Estimates for ideal, clean interfaces

{"formula": "hexagonal K3As (10-11) on rock-salt MgO (100)", "xc": "estimated r²SCAN+rVV10", "work of separation [J/m2]": 0.26}
{"formula": "rhombohedral SmSI (0001) on rhombohedral Ba3Nb2O8 (0001)", "xc": "estimated r²SCAN+rVV10", "work of separation [J/m2]": 0.25}
{"formula": "CrB-type TaB (111) on body-centered tetragonal In (101)", "xc": "estimated r²SCAN+rVV10", "work of separation [J/m2]": 2.34}
{"formula": "rhombohedral Ni3Se2 (10-11) on zinc-blende AlSb (110)", "xc": "estimated r²SCAN+rVV10", "remark": "this method failed a lab check: work of separation", "work of separation [J/m2]": 0.86}
{"formula": "ZnO (10−10) with a La (111) overlayer", "xc": "estimated r²SCAN+rVV10", "remark": "this method failed a lab check: a work of adhesion's change between two substrates", "work of separation [J/m2]": 2.13}
{"formula": "rhombohedral CaPtF6 (01-12) on rhombohedral MnTiO3 (01-12)", "xc": "estimated r²SCAN+rVV10", "work of separation [J/m2]": 1.18}
{"formula": "hexagonal WC (10-10) on tetragonal BaSe3 (101)", "xc": "estimated r²SCAN+rVV10", "remark": "this method failed a lab check: work of separation", "work of separation [J/m2]": 0.91}
{"formula": "tetragonal TiAl (001) on rhombohedral NaYS2 (0001)", "xc": "estimated r²SCAN+rVV10", "remark": "this method failed a lab check: work of separation", "work of separation [J/m2]": 0.28}
{"formula": "monoclinic LaNbO4 (110) on hexagonal InGaO3 (0001)", "xc": "estimated r²SCAN+rVV10", "work of separation [J/m2]": 1.59}
{"formula": "1T'-MoTe2 (001) on orthorhombic Zr3AlN (001)", "xc": "estimated r²SCAN+rVV10", "work of separation [J/m2]": 1.48}
{"formula": "B2 TiRe (110) on rhombohedral Y6WO12 (10-11)", "xc": "estimated r²SCAN+rVV10", "remark": "this method failed a lab check: work of separation", "work of separation [J/m2]": 1.93}
{"formula": "SrO (110) with a Sb (0001) overlayer", "xc": "estimated r²SCAN+rVV10", "remark": "this method failed a lab check: a work of adhesion's change between two substrates", "work of separation [J/m2]": 0.72}
{"formula": "tetragonal ZnSnAs2 (100) on cubic CsF (100)", "xc": "estimated r²SCAN+rVV10", "work of separation [J/m2]": 0.5}
{"formula": "P63/mcm Zr5Si3(10-10) on I-42d AgInS2(110)", "xc": "estimated r²SCAN+rVV10", "remark": "this method failed a lab check: work of separation", "work of separation [J/m2]": 2.71}
{"formula": "α-Pt2Si (112) on matlockite-type PbBrF (001)", "xc": "estimated r²SCAN+rVV10", "remark": "this method failed a lab check: work of separation", "work of separation [J/m2]": 0.39}
{"formula": "rock-salt LiF (100) on cubic CsPbBr3 (110)", "xc": "estimated r²SCAN+rVV10", "work of separation [J/m2]": 0.19}
{"formula": "TaN (10-10) [P-6m2] on tetragonal FePt (101)", "xc": "estimated r²SCAN+rVV10", "work of separation [J/m2]": 1.89}
{"formula": "hexagonal Tc (10-11) on tetragonal ZnGa2Se4 (001)", "xc": "estimated r²SCAN+rVV10", "remark": "this method failed a lab check: work of separation", "work of separation [J/m2]": 2.9}
{"formula": "cubic V3Sb (110) on cubic LaPt2 (111)", "xc": "estimated r²SCAN+rVV10", "work of separation [J/m2]": 3.55}
{"formula": "P6/mmm YCu5(10-10) on R-3m B6O(01-12)", "xc": "estimated r²SCAN+rVV10", "remark": "this method failed a lab check: work of separation", "work of separation [J/m2]": 3.56}
{"formula": "P42/mnm MoO2(100) on P6/mmm ScB2(11-20)", "xc": "estimated r²SCAN+rVV10", "work of separation [J/m2]": 2.77}
{"formula": "Fm-3m LiCl(100) on Fm-3m BaF2(111)", "xc": "estimated r²SCAN+rVV10", "work of separation [J/m2]": 0.51}
{"formula": "CaWO4 (112) with a CuZn (110) overlayer", "xc": "estimated r²SCAN+rVV10", "remark": "this method failed a lab check: a work of adhesion's change between two substrates", "work of separation [J/m2]": 0.55}
{"formula": "R-3m CaCN2(01-12) on Pnma GdAlO3(100)", "xc": "estimated r²SCAN+rVV10", "work of separation [J/m2]": 1.77}